Surrogate-model predictions

Q: What does ML-estimated HSE06 give for P_Si–Cr_C in 4H-silicon carbide [P6_3mc]?
A: The complex binding energy for Cr_C (q = -1) + P_Si (q = +1) ⇌ (Cr_C-P_Si) (q = 0) (energy released on pairing) is 1.49 eV.

Task: estimate the ML-predicted HSE06 result for N_O–Li_Hf in m-hafnia.
Answer: complex binding energy for Li_Hf (q = -3) + N_O (q = +2) ⇌ (Li_Hf-N_O) (q = -1) (energy released on pairing) 2.55 eV